Estimates for ideal, clean interfaces

Pt$_{2}$Si$_{3}$ (0001) grown on LaTe (100); estimated r²SCAN+rVV10; W$_{sep}$: 2 J m-2
HoHg (110) grown on NdAlO$_{3}$ (10-14); estimated r²SCAN+rVV10 (remark: this method failed a lab check: work of separation); W$_{sep}$: 2 J m-2
Ag$_{2}$F (10-10) grown on MgAu (110); estimated r²SCAN+rVV10; W$_{sep}$: 2.2 J m-2
CoPt (100) grown on Li$_{2}$S (110); estimated r²SCAN+rVV10 (remark: this method failed a lab check: work of separation); W$_{sep}$: 1.5 J m-2
P63/mmc Ru(10-10) on R-3c IrF3(01-12); estimated r²SCAN+rVV10 (remark: this method failed a lab check: work of separation); W$_{sep}$: 1.8 J m-2
RbAu (100) grown on CdSnP$_{2}$ (100); estimated r²SCAN+rVV10; W$_{sep}$: 1.2 J m-2
Re (10-10) grown on bcc W (110); estimated r²SCAN+rVV10; W$_{sep}$: 6 J m-2
SnO (001) grown on CaCN$_{2}$ (01-12); estimated r²SCAN+rVV10; W$_{sep}$: 0.3 J m-2
P6422 TaSi2(10-11) on Fm-3m Rh2P(111); estimated r²SCAN+rVV10; W$_{sep}$: 3.1 J m-2
P63/mcm Zr5Si3(10-10) on Fd-3m La2Hf2O7(110); estimated r²SCAN+rVV10 (remark: this method failed a lab check: work of separation); W$_{sep}$: 1.4 J m-2
Cmcm Zr3AlN(001) on P6/mmm YB2(10-11); estimated r²SCAN+rVV10; W$_{sep}$: 2.7 J m-2
RbTbSe$_{2}$ (10-14) grown on Na$_{2}$Se (111); estimated r²SCAN+rVV10; W$_{sep}$: 0.4 J m-2